compound, symmetry, system, functional, result
hexagonal BaAg5 (0001) covered by rhombohedral Ba3As2O8 (0001), -, -, ML-r2SCAN+rVV10, shortest interatomic distance across the interface 2.58 angstrom
ZnGa2As2O7, "R32, #155", -, ML-r²SCAN, Fröhlich α (electrons) 3.8
ScAlWO6, "P-31c, #163", 300 K, ML-r²SCAN, percent 4-phonon contribution to τ⁻¹ of heat-carrying phonons 3.45
Mo3TiSi, "Cmmm, #65", -, ML-r²SCAN, ε2 at 1.25 eV excluding the intraband (Drude) term 41.7
Ca2CrO4Cl, "Pbcm, #57", -, ML-r2SCAN+U, F_vib including zero-point energy at 200 K 48.7 meV per atom
TaGa2Ge2Pt9W3, P4/mmm, -, ML-r²SCAN, 450 nm reflectance 54.6 %
Zr3C, "R-3c, #167", -, ML-r²SCAN, ε2 at 0.5 eV excluding the intraband (Drude) term 49
Sr3Al2HfO8, "P-3m1, #164", -, ML-r²SCAN, cohesive energy per atom with spin-orbit coupling (SOC) 6.33 eV per atom